{"formula": "W in Al at 550 K", "xc": "ML-DFT (r2SCAN)", "free energy of segregation to grain boundaries [eV]": -0.36}